ML estimates for materials that may not exist (not simulated directly)

- anti-ThCr2Si2-type La2BiO2(101) on a cubic GaAs(110) substrate: ML-r2SCAN+rVV10 with HSE06 band edges (remark: this method failed a lab check) electron barrier 0.61 eV